Surrogate-model predictions

[surrogate HSE] baddeleyite-type HfO2, Ca(Hf)–Ca(Hf) (remark: shallow levels aren't counted): transition level above valence band (-2/-4) = 2.04 eV